Surrogate-model predictions

## silicon, silver on the silicon site paired with a Na_i interstitial
estimated HSE06 results
binding energy (positive if they attract) (Ag_Si(-2) + Na_i(+1) + e⁻ → Ag_Si–Na_i(-2)): 1.14 eV

## CuAu-I ordered InGaAs2, B_Ga-Li_i pair, an ordered alloy
ML-estimated HSE06 results
binding energy of the neutral pair: -0.11 eV